# ML estimates for real and hypothetical materials

At the ML-r2SCAN on a learned potential's paths level, S vacancy hopping in Sr₄HfGe₃S₁₂ (I4̄) (ion charge: -2, path: the easiest) shows an E_m of 0.7 eV.
At the ML-r2SCAN on a learned potential's paths level, O vacancy hopping in Gd₂WSeO₇ (Pmn2₁) (ion charge: -2, path: the easiest) shows an E_m of 0.6 eV.
According to ML-r2SCAN on a learned potential's paths, Biᵢ migration in PbBi₄Si₅O₁₈ (Pm) (ion charge: 2, path: the easiest) has an E_m of 1.0 eV.
According to ML-HSE06 on a learned potential's paths, O vacancy hopping in K₃SrCaY₃Mn₄O₁₆ (Pm) (ion charge: -2, path: the easiest) has an E_m of 0.8 eV.
According to ML-r2SCAN on a learned potential's paths, Sc vacancy hopping in ScTaO₄ (C2/m) (ion charge: 3, path: the easiest) has an E_m of 1.9 eV.
At the ML-r2SCAN on a learned potential's paths level, Rhᵢ migration in face-centered cubic Rh (path: the easiest) shows an E_m of 0.5 eV.
At the ML-HSE06 on a learned potential's paths level, Srᵢ migration in SrIn₂S₄ (Cccm) (ion charge: 2, path: the easiest) shows an E_m of 1.2 eV.
At the ML-HSE06 on a learned potential's paths level, O vacancy hopping in Zn₂MnO₄ (Pbam) (ion charge: -2, path: the easiest) shows an E_m of 0.8 eV.